Approximate values from a learned model (not simulated directly)

Calculations on the (100) surface of Nd3BaN (Pm-3m) with an ML model of the study of adsorption in HSE06+D4 (starting from r²SCAN's structures) yield an adsorption energy E_ads of H2O calculated using HSE06 with the D4 dispersion correction of -0.9 eV.
With ML-r²SCAN with HSE06's shift, we obtain for non-crystalline Ti-Li-O (cation ratio Ti:Li = 64:36) (remark: a learned potential made the glass; this method failed a lab check) a predicted optical band gap E_g from the Tauc plot of 4.2 eV.
With ML-r2SCAN meta-GGA, we obtain for Ta3ScN6 (#182) a shear modulus G of 105 GPa.
Calculations on a-ZrO2 with a Fe3Cu overlayer with ML-r2SCAN meta-GGA (remark: a learned potential made the glass; this method failed a lab check) yield an effective work function (EWF) of 4.2 eV.
Calculations on the (001) surface of Pr2TiO5 (Pnma) (from the bulk band edges) with ML-r2SCAN meta-GGA (remark: 4f levels left out) yield an IP of 5.5 eV.
Calculations on a (100)-oriented BiBaRb surface (#62) with ML-r²SCAN+rVV10 yield an IP of 2.3 eV.
With ML-r2SCAN meta-GGA, we obtain for CaP6N12H4 (#64) a heat of formation of -0.7 eV per atom.
Calculations on CuFe3N (#221) with ML-GGA-PBEsol yield a bulk resistivity at room temperature of 46 uOhm cm.